{"formula": "CaIr2Sn2", "sg": "I4/mmm", "xc": "ML-r²SCAN", "predicted band gap with spin-orbit coupling [eV]": 0.0}
{"formula": "PbAl2S4", "sg": "Cm", "xc": "ML-HSE06", "predicted band gap with spin-orbit coupling [eV]": 2.8}